Surrogate-model predictions:

Task: estimate the ML-r2SCAN+rVV10 result for a neutral Ba vacancy in barium silver sulfide (BaAg<sub>2</sub>S<sub>2</sub>) (Pnma) (barium-rich environment).
Answer: change of net moment 0.00 μB

Q: What does ML-r2SCAN+rVV10 give for a (001)-oriented surface of yttrium silver scandium sulfide (YAg<sub>2</sub>ScS<sub>4</sub>) (P2/m)?
A: The tensile surface stress averaged over directions is -0.45 N/m.